ML estimates for possibly hypothetical materials (not calculations).

[ML-r2SCAN+rVV10] Ta(110) on a Re-ended rhenium diboride-type ReB₂(0001) substrate (remark: this method failed a lab check): ideal work of separation = 5.73 J m⁻²
[ML-r2SCAN+rVV10] Pt(001) on WO3(−101) (monoclinic tungsten trioxide structure) (remark: this method failed a lab check): ideal work of separation = 0.58 J m⁻²
[ML-r2SCAN+rVV10] Os(0001) on an anti-rutile-type Ti₂N(111) substrate (remark: this method failed a lab check): ideal work of separation = 4.27 J m⁻²
[ML-r2SCAN+rVV10] Ni(001) on Ti-ended Ti2SnC(0001) (211 MAX structure) (remark: this method failed a lab check): ideal work of separation = 5.44 J m⁻²
[ML-r2SCAN+rVV10] V(110) on a Sr-ended orthorhombic perovskite-type SrHfO₃(010) substrate (remark: this method failed a lab check): ideal work of separation = 1.43 J m⁻²
[ML-r2SCAN+rVV10] Al(001) on an anti-CdI2-type Nb₂C(0001) substrate (remark: this method failed a lab check): ideal work of separation = 4.14 J m⁻²
[ML-r2SCAN+rVV10] Rh(111) on a Fe2P-type Pd₂Si(101̄1) substrate (remark: this method failed a lab check): ideal work of separation = 3.50 J m⁻²
[ML-r2SCAN+rVV10] Rh(001) on MoSi2(001) (molybdenum disilicide structure) (remark: this method failed a lab check): ideal work of separation = 5.43 J m⁻²
[ML-r2SCAN+rVV10] La(111) on an Al-ended 312 MAX-type Ti₃AlC₂(0001) substrate (remark: this method failed a lab check): ideal work of separation = 2.38 J m⁻²
[ML-r2SCAN+rVV10] Cu3Au(111) on LiYF4(112) (scheelite structure) (remark: this method failed a lab check): ideal work of separation = 0.44 J m⁻²
[ML-r2SCAN+rVV10] Ag(001) on a Mo-ended tungsten carbide-type MoC(0001) substrate (remark: this method failed a lab check): ideal work of separation = 2.91 J m⁻²
[ML-r2SCAN+rVV10] Ti(0001) on a SiO₂(0001) (quartz type) substrate (remark: this method failed a lab check): ideal work of separation = 0.64 J m⁻²